ML-r²SCAN predicts that scandium indium tin oxide (Sc₁₁In₂₀SnO₄₈) (#22) has a predicted band gap of 0.00 eV.
an ML model of the study of a defect (r²SCAN, against HSE06's band edges) predicts that a Rb-on-K antisite defect in ordered Rb0.5K1.5O (P-4m2) (remark: further charges may be stable) has a defect's formation energy in mid-gap, under the growth that favours it of -0.07 eV.
ML-r²SCAN+rVV10 gives the (010) surface of barium titanium aluminum arsenide (Ba₂TiAl₄As₃) (#9) a work function of 3.39 eV.
ML-r²SCAN predicts that the Ga impurity in Cu at T = 500 K has a free energy of segregation to grain boundaries of -0.23 eV.